Surrogate-model predictions

Crystal	Theory	Remark	Work of separation W_sep [J/m^2]
Ag(111)/Nb5Si3(110)	ML-predicted r2SCAN+rVV10	-	2.7
Sn(100) on CaWO4(001)	ML-predicted r2SCAN+rVV10	this method failed a lab check: a work of adhesion's change between two substrates	0.3
V3Sb(110)/In(110)	ML-predicted r2SCAN+rVV10	-	3.2
BaS(100)/MgO(100)	ML-predicted r2SCAN+rVV10	-	0.5
Ag3Sn(100)/Ca(110)	ML-predicted r2SCAN+rVV10	-	1.8
Pt(001) on BeAl2O4(100) (olivine structure)	ML-predicted r2SCAN+rVV10	this method failed a lab check: a work of adhesion's change between two substrates	1.8
Ti3Al(0001)/AuSn4(001)	ML-predicted r2SCAN+rVV10	-	2.7
Bi2Ir2O7(100)/CaMnO3(010)	ML-predicted r2SCAN+rVV10	this method failed a lab check: work of separation	1.6
MoN(11-20)/Ba3V2O8(0001)	ML-predicted r2SCAN+rVV10	this method failed a lab check: work of separation	1.2
KAlF4(102)/As2Te3(100)	ML-predicted r2SCAN+rVV10	-	0.2
CuAu(101) on Sc-terminated ScB2(11−21)	ML-predicted r2SCAN+rVV10	this method has passed no lab check, and failed one on pairs that react	2.4
CoSn(10-10)/K2PdCl4(001)	ML-predicted r2SCAN+rVV10	this method failed a lab check: work of separation	0.3
Ti5Si3(10-11)/V2GaC(0001)	ML-predicted r2SCAN+rVV10	-	4.4
Pm-3m PrMg(110) on I41/amd Mg2NF(101)	ML-predicted r2SCAN+rVV10	this method failed a lab check: work of separation	1.2
P63/mmc Hf(10-11) on R-3m HgIn(11-20)	ML-predicted r2SCAN+rVV10	-	2.5
Ir3Ge7(100)/ScPtSb(100)	ML-predicted r2SCAN+rVV10	this method failed a lab check: work of separation	2.2
Pm-3m RuAl(110) on P4/mmm CuAu(001)	ML-predicted r2SCAN+rVV10	-	3.8
AuSn(0001)/Cu2SnTe3(101)	ML-predicted r2SCAN+rVV10	-	1.2
Pm-3n Nb3Pt(111) on Im-3m Fe(111)	ML-predicted r2SCAN+rVV10	-	5.5
BaZrO3(100)/HgCdO2(100)	ML-predicted r2SCAN+rVV10	-	0.9
Ca3BiN(100)/AlF3(01-12)	ML-predicted r2SCAN+rVV10	-	1.5
NbRh3(100)/Al(100)	ML-predicted r2SCAN+rVV10	-	6
Cd(0001) on LaInO3(001)	ML-predicted r2SCAN+rVV10	this method failed a lab check: a work of adhesion's change between two substrates	0.7
Tl(0001) on Al2O3(01−12) (corundum structure)	ML-predicted r2SCAN+rVV10	this method failed a lab check: a work of adhesion's change between two substrates	0.5
Fm-3m Ca(111) on P-3m1 Mg3Nb6O11(0001)	ML-predicted r2SCAN+rVV10	this method failed a lab check: work of separation	1.4
Fd-3m Pd13Te3(111) on P-3c1 Mg4Nb2O9(0001)	ML-predicted r2SCAN+rVV10	this method failed a lab check: work of separation	1.2
Fm-3m Ag(111) on Pnma TiSi(210)	ML-predicted r2SCAN+rVV10	-	2
Pm-3m YPd3(110) on Fm-3m Co(110)	ML-predicted r2SCAN+rVV10	-	3.2
YAg(100)/Cu3Au(110)	ML-predicted r2SCAN+rVV10	-	3.6
tetragonal BaTiO3(110)/Ga2AsP(112) [zincblende (110)]	ML-predicted r2SCAN+rVV10	-	1.3
ZrOS(110)/orthorhombic SrZrO3(001)	ML-predicted r2SCAN+rVV10	-	1.9
P6/mmm ScB2(10-11) on R-3m KErTe2(10-14)	ML-predicted r2SCAN+rVV10	this method failed a lab check: work of separation	1.1